Machine-learning estimates, not calculations

Within ML-estimated r2SCAN+rVV10, C2/m TaSb2(20-1) on P4/mmm TiAl(101) is found to have a work of separation of 2.3 J/m².

Within ML-estimated r2SCAN+rVV10, Al (100) (Fm3̄m) grown on PdGa (100) (P2₁3) is found to have a work of separation of 2.2 J/m².

Within ML-estimated r2SCAN+rVV10, HfC (100) (Fm3̄m) grown on RbI (100) (Fm3̄m) (remark: this method failed a lab check: work of separation) is found to have a work of separation of 0.3 J/m².

Within ML-estimated r2SCAN+rVV10, RuO₂ (101) (P4₂/mnm) grown on Ta₂N (0001) (P3̄1m) is found to have a work of separation of 5.9 J/m².

V (110) (Im3̄m) grown on W₅Si₃ (101) (I4/mcm) was studied in ML-estimated r2SCAN+rVV10, where its work of separation equals 5.1 J/m².

Within ML-estimated r2SCAN+rVV10, P6/mmm HfB2(11-20) on P63/mmc Tm(10-11) is found to have a work of separation of 3.9 J/m².

RbCaF₃ (100) (Pm3̄m) grown on InGaP₂ (100) (P4̄m2) [zincblende (110)] was studied in ML-estimated r2SCAN+rVV10, where its work of separation equals 0.5 J/m².

Within ML-estimated r2SCAN+rVV10, BeF₂ (101̄1) (P3₁21) grown on AlP (110) (F4̄3m) is found to have a work of separation of 0.8 J/m².